Estimates, from a fitted model

# ML-estimated linear thermal expansion coefficient [10⁻⁶/K]; ML-estimated bulk modulus [gigapascals]; ML-estimated formation enthalpy [eV per atom]; ML-estimated fusion temperature [kelvins]; ML-estimated Debye temperature [K]
VI8, 37 9.2 -0.25 440 98
SrC0.92Ti0.08O3, 21 60 -2.58 1300 410
Ti₃Sn₀.₉Ge₀.₁C₂, 9 175 -0.86 2400 630
orthorhombic La3 Pt4 Si4 (Immm), 11 140 -1.13 2000 260
Br1 H6 Na1 O5, 35 21.1 -0.83 490 320
H1 O3 Rh1 Sn1, 9 135 -1.29 1300 390
Li1 P1 S2, 23 24.8 -0.77 750 300
Co1 Si2 Ti6, 10 138 -0.57 2000 510